Machine-learning estimates, not calculations

With ML-r2SCAN+rVV10, we obtain for tetragonal In (110) deposited on orthorhombic GeAsSe (001) (remark: this method failed a lab check: work of separation) a work of separation of 0.4 J/m^2.
With ML-r2SCAN+rVV10, we obtain for tetragonal Ta$_2$B (001) deposited on cubic BaTe (100) (remark: this method failed a lab check: work of separation) a work of separation of 1.2 J/m^2.
With ML-r2SCAN+rVV10, we obtain for P63/mmc Ru(10-10) on Fm-3m GdSb(100) a work of separation of 3.2 J/m^2.
Calculations on hexagonal Co (0001) deposited on tetragonal SrAu$_2$O$_4$ (112) with ML-r2SCAN+rVV10 (remark: this method failed a lab check: work of separation) yield a work of separation of 2.8 J/m^2.